According to ML-r²SCAN, triclinic Zr₃Sc₃Si₂As₄S₂₄Cl [P1] has an energy of cohesion of 4.41 eV atom⁻¹.
According to ML-r²SCAN, tetragonal BiNi₂LaP [P4/nmm] has an imaginary part of the interband dielectric function at 0.75 eV of 36.4.